Machine-learning estimates

- Sr2ZnAs2 [Ibam]: ML-r²SCAN and r²SCAN+rVV10 static dielectric constant ε0 17.5
- Ga1 Li2 O4 Tb1 [Imm2]: ML-r²SCAN and HSE06 static dielectric constant ε0 12.0
- MnGe2S4O2 [P21]: ML-r²SCAN+U and HSE06 static dielectric constant ε0 7.6
- Ba1 Co1 O5 Sb1 [C2/c]: ML-r²SCAN+U and HSE06 static dielectric constant ε0 14.9